Rough figures, taken from calculations and perturbed at random.

The approximate r2SCAN meta-GGA functional places the energy of segregation from the silicon interior to the interface for Sb_Ge or Sb_Si at the interface between Si and the Si0.75Ge0.25(001) substrate (1.66×10¹⁴ per cm²) (remark: the alloy is an ordered stand-in) at about 0.0 eV.
The value we adopt for the approximate HSE06 hybrid DFT E_bind (energy released on pairing) for Al_Si^- + H_i^- → (Al_Si-H_i)^2- of Al on Si's site next to interstitial H in beta-Si3N4 (P63/m) is -0.64 eV.
With the approximate r2SCAN+rVV10 with HSE06 band edges functional, the conduction band lineup (MoTeS measured from PtSSe) for a bilayer with MoTeS on top of PtSSe works out to about -0.9 eV.
Note on the (In_Hf–S_O) defect complex in m-HfO2 (remark: a level of In_Hf–S_O may be missing): (-/+) charge transition level below the CBM with approximate HSE06 hybrid DFT is 3.84 eV.
